formula	symmetry	case	theory	remark	result
Zr6AsS2	Pnnm	-	ML-r2SCAN+rVV10	-	formation enthalpy -1.21 eV/atom
Hf4TaSi5SeS5	I4/m	-	ML-r2SCAN+D4	-	G 65 GPa
ordered Mg₀.₅Zn₀.₅S	Pna2₁, #33	native Mg interstitial	ML-HSE06	further charges may be stable	(+/0) donor level above the valence band 3.42 eV
cubic KMgF₃(100) deposited on tetragonal MgF₂(100), coincidence cell 2	-	-	ML-r2SCAN+rVV10	this method failed a lab check	work per unit area to separate the interface into two free surfaces 0.63 J/m2
Ba4NaLi3Ag4Te8	I-4m2	-	ML-r2SCAN+rVV10	-	hole effective mass m_p* 0.61 mₑ
Tl₃Rh deposited on a-HfO₂	-	-	ML-r2SCAN	a learned potential made the glass; this method failed a lab check	effective work function 3.89 eV
Ba₂OsH₆	Fm3̄m, #225	-	ML-r2SCAN	-	static dielectric constant κ 10.7
Ca4Zr2P3Pd2Pt	Cmmm	-	ML-r2SCAN	-	predicted bandgap 0.00 eV
Zn3H5Cl	P-421m	-	ML-r2SCAN	-	electron band mass 0.53 mₑ
Al₀.₅₆₂₅Ga₀.₄₃₇₅As₀.₆₈₇₅P₀.₃₁₂₅–Zn₀.₈₇₅Cd₀.₁₂₅S₀.₆₂₅Te₀.₃₇₅ heterointerface, strained to Zn₀.₅Mg₀.₅S (110)	-	-	ML-HSE06 + spin-orbit coupling	this method failed a lab check	VBO (Al₀.₅₆₂₅Ga₀.₄₃₇₅As₀.₆₈₇₅P₀.₃₁₂₅ relative to Zn₀.₈₇₅Cd₀.₁₂₅S₀.₆₂₅Te₀.₃₇₅) 0.10 eV
ScZrAuZn	P4mm	-	ML-r2SCAN	-	plasma energy ħω_p 3.85 eV
Cu₂GaI₆	P6̄2m, #189	-	ML-r2SCAN	-	G 4.88 GPa